| crystal | method | remark | VBM of Al0.3125Ga0.6875As relative to ZnS0.3125Se0.5625Te0.125 [eV] |
|---|---|---|---|
| Al0.3125Ga0.6875As/ZnS0.3125Se0.5625Te0.125 grown on GaAs(110) | ML-HSE06+SOC | this method failed a lab check | 0.69 |